Values estimated by a neural network for known or invented materials

ML-r2SCAN+rVV10 predicts that bilayer YCl3 (remark: this method failed a lab check) has an ideal work of separation of 0.149 J m⁻².